Rough figures, taken from calculations and perturbed at random.

For reference, the approximate r2SCAN (VASP, relaxed) change in n-type Schottky barrier height for Se for Ge in plane 2 (site 3, with 1 Ti and 4 Ge as neighbours) at a contact of amorphous Ti0.50Ge0.50 on Ge, sample 1 is -0.3 eV.
For substitutional In on Si site 1 of plane 3, with 4 Si nearest neighbors, in sample 4 of an amorphous Ti0.33Si0.67 contact to Si, the change in n-type Schottky barrier height expected from approximate r2SCAN (VASP, relaxed) is 0.46 eV.
Based on approximate r2SCAN (VASP, relaxed), the change in n-type Schottky barrier height for Si-site Al at the junction of amorphous Ti0.50Si0.50 with Si (sample no. 1, layer 3, site no. 4, local environment: 1 Ti, 4 Si) is estimated at about 0.37 eV.
Within the approximate r2SCAN (VASP, relaxed, k points: 4, spin orbit: False) approximation, the change in n-type Schottky barrier height for Sb for Si in plane 3 (site 1, with 3 Ge and 1 Si as neighbours) at a contact of amorphous Ti0.50(Si,Ge)0.50 on Si0.5Ge0.5, sample 7 takes the value about -0.90 eV.
In the approximate r2SCAN (VASP, relaxed) description of substitutional Se on Si site 1 of plane 2, with 4 Si nearest neighbors, in sample 14 of an amorphous Ti0.50Si0.50 contact to Si, the change in n-type Schottky barrier height is 0.02 eV.
Here the change in n-type Schottky barrier height for indium substituted for silicon at site 5 (next to 3 Ti and 2 Si) in atomic layer 1 of wide sample 4 of an amorphous Ti0.50Si0.50 contact on silicon is given by approximate HSE06+SOC as 0.1 eV.
Note that the approximate r2SCAN (VASP, unrelaxed, k points: 2) change in n-type Schottky barrier height for boron incorporated interstitially in an amorphous Ti0.50Ge0.50 film contacting Ge (site 1 of sample 2, with 3 titanium and 5 germanium neighbors) is about -0.1 eV.
In approximate r2SCAN (VASP, relaxed, k points: 4), the change in n-type Schottky barrier height associated with Ga for Ge in plane 3 (site 3, with 2 Ge and 2 Si as neighbours) at a contact of amorphous Ti0.50(Si,Ge)0.50 on Si0.5Ge0.5, sample 10 is 0.24 eV.
In this work, the change in n-type Schottky barrier height for In for Si in plane 3 (site 4, with 4 Si as neighbours) at a contact of amorphous Ti0.33Si0.67 on Si, sample 2 at the approximate r2SCAN (VASP, relaxed, k points: 4, spin orbit: False) level is 0.18 eV.
The approximate HSE06+SOC number for the change in n-type Schottky barrier height of As replacing Si in atomic layer 5 of the interface between amorphous Ti0.50(Si,Ge)0.50 and Si0.5Ge0.5 (site 1, coordinated to 3 Ge and 1 Si, wide sample 4) is -0.44 eV.
At the approximate r2SCAN (VASP, relaxed, spin orbit: False) level, the change in n-type Schottky barrier height for substitutional In on Si site 1 of plane 4, with 4 Si nearest neighbors, in sample 4 of an amorphous Pt0.50Si0.50 contact to Si is 0.2 eV.
For substitutional Sn on Si site 1 of plane 4, with 4 Si nearest neighbors, in sample 3 of an amorphous Mo0.33Si0.67 contact to Si, the approximate r2SCAN (VASP, relaxed, k points: 4, spin orbit: False) change in n-type Schottky barrier height is about -0.2 eV.
The short answer is that the approximate r2SCAN (VASP, relaxed) change in n-type Schottky barrier height for Ga for Si in the film (site 8, with 6 Ti and 2 Si as neighbours) at a contact of amorphous Ti0.50(Si,Ge)0.50 on Si0.5Ge0.5, sample 4 is 0.08 eV.
